Estimates from a network trained on simulations for known or invented materials (not calculations):

With ML-r²SCAN, we obtain for Cr₆RhSi (Pm-3) a plasma frequency of 1.96 eV. With ML-r²SCAN, we obtain for NiRh₄Ir₄ (I4/mmm) a plasma frequency of 5.41 eV. With ML-r²SCAN, we obtain for RhCu₂Zn₅ (I4/mmm) a plasma frequency of 6.40 eV. Calculations on Ca₂La₂Pd₃ (R-3m) with ML-r²SCAN yield a plasma frequency of 3.07 eV. Calculations on Ba₃Au₂Al₃ (Cmcm) with ML-r²SCAN yield a plasma frequency of 2.54 eV. Calculations on TiNbAl₁₀Pd₈ (I-4) with ML-r²SCAN yield a plasma frequency of 2.92 eV. Calculations on Hf₂RhGa₂ (P4/mbm) with ML-r²SCAN yield a plasma frequency of 3.12 eV. Calculations on Cu₁₅Si₂SnPd₁₈ (I4/mmm) with ML-r²SCAN yield a plasma frequency of 4.68 eV. With ML-r²SCAN, we obtain for La₄Sc₂Zn₂RuRh₅ (P-6m2) a plasma frequency of 2.69 eV. With ML-r²SCAN, we obtain for Ca₂AuZn₃ (Cm) a plasma energy in r2SCAN of 4.51 eV. Calculations on Ge2BSb (I-42d) with ML-r²SCAN yield a plasma frequency of 1.16 eV. Calculations on La₅GeSi₂ (Pbam) with ML-r²SCAN yield a plasma frequency of 1.55 eV. Calculations on Pd₆Ge₂Si (P-62m) with ML-r²SCAN yield a plasma frequency of 4.56 eV. With ML-r²SCAN, we obtain for Ti3NiC (C2/m) a plasma frequency of 2.23 eV. Calculations on AlV2Cr8AgS16 (Pmm2) with ML-r²SCAN yield a plasma frequency of 0.44 eV. Calculations on Ta₂Ga₆Sn₄B₃Ru₃ (P3m1) with ML-r²SCAN yield a plasma frequency of 3.42 eV. With ML-r²SCAN, we obtain for Mg₄Bi (I4/m) a plasma frequency of 6.10 eV. With ML-r²SCAN, we obtain for SrZn₂GaSi (I4mm) a plasma frequency of 4.89 eV. Calculations on YRuNbN (P4/nmm) with ML-r²SCAN yield a plasma frequency of 4.12 eV. With ML-r²SCAN, we obtain for Sr₂La₂AgSn (P2₁2₁2) a plasma frequency of 1.48 eV. Calculations on ScAl2Ga12Co (P4/mmm) with ML-r²SCAN yield a plasma frequency of 5.71 eV. Calculations on Ca3Ni4In4 (I-43m) with ML-r²SCAN yield a plasma frequency of 2.88 eV. Calculations on Mg15MnBi3Pd4 (P-6m2) with ML-r²SCAN yield a plasma frequency of 3.19 eV. With ML-r²SCAN, we obtain for Ti₄GeC₂Sb (P-6m2) a plasma frequency of 4.46 eV.